## C7H5Br2NO (space group Cc, monoclinic)
ML-r2SCAN+rVV10 results
mh: 6.0 mₑ

## Li3Fe(BO3)2 (space group P2_1/c, monoclinic)
ML-r2SCAN+U results
mh: 7.8 mₑ

## Cs3Ga13As10 (cesium gallium arsenide) (space group P4_2/mmc, tetragonal)
ML-r2SCAN+rVV10 results
mh: 0.49 mₑ

## CsKHfS3 (cesium potassium hafnium sulfide) (space group C2/c, monoclinic)
ML-r2SCAN+rVV10 results
mh: 1.31 mₑ

## TlSmS2 (thallium samarium sulfide) (space group R-3m, rhombohedral)
ML-DFT (r2SCAN) results
mh: 0.35 mₑ

## CsRb3Ce2Tl4O12 (space group P4/m, tetragonal)
ML-DFT (r2SCAN) results
mh: 1.92 mₑ

## NaRa3PaO6 (space group R-3c)
ML-DFT (r2SCAN) results
mh: 3.6 mₑ

## Mg4Be5Te7S2 (space group R3m), carriers: both
ML-HSE06 with spin-orbit coupling where it matters, averaged at 300 K, over all directions results
average hole effective mass (HSE06): 0.53 mₑ

## Cs2KEuF6 (cesium potassium europium fluoride) (space group Fm-3m, cubic)
ML-r2SCAN+rVV10 results
mh: 21.1 mₑ

## KNpH2Cl8 (space group P-1)
ML-r2SCAN+rVV10 results
mh: 17.5 mₑ

## Sr2MgMoN4 (strontium magnesium molybdenum nitride) (space group Cmmm, orthorhombic)
ML-DFT (r2SCAN) results
mh: 1.13 mₑ

## RbZnAlF6 (rubidium zinc aluminum fluoride) (space group P-31c, trigonal)
ML-DFT (r2SCAN) results
mh: 25.5 mₑ

## NaCuPaS3 (sodium copper protactinium sulfide) (space group Cmcm, orthorhombic)
ML-DFT (r2SCAN) results
mh: 30.0 mₑ

## C9H15F3O3 (space group P63)
ML-DFT (r2SCAN) results
mh: 9.7 mₑ

## C6H3Cl2OFe (space group Imm2, orthorhombic)
ML-r2SCAN+rVV10 results
mh: 19.5 mₑ

## Cs3Fe5O9 (cesium iron oxide) (space group Pmma, orthorhombic)
ML-r2SCAN+U results
mh: 8.2 mₑ

## K2Cd3Br8 (potassium cadmium bromide) (space group C2/m, monoclinic)
ML-r2SCAN+rVV10 results
mh: 4.6 mₑ

## Cs5Zn2Cd3Hg5Se10 (space group Pna2_1, orthorhombic)
ML-r2SCAN+rVV10 results
mh: 2.23 mₑ

## HoIn3Se6 (holmium indium selenide) (space group P2_1/m, monoclinic)
ML-r2SCAN+rVV10 results
mh: 0.96 mₑ

## C16H18N2 (space group Iba2, orthorhombic)
ML-DFT (r2SCAN) results
mh: 5.6 mₑ

## Na2CeMgS4 (sodium cerium magnesium sulfide) (space group P2/m, monoclinic)
ML-DFT (r2SCAN) results
mh: 1.89 mₑ

## Mg2ZrSe4 (space group Cmmm)
ML-r2SCAN+rVV10 results
mh: 0.64 mₑ

## KBrF (space group P-1, triclinic)
ML-r2SCAN+rVV10 results
mh: 3.04 mₑ

## Sr3GdSb3 (space group Cc)
ML-r2SCAN+rVV10 results
mh: 0.42 mₑ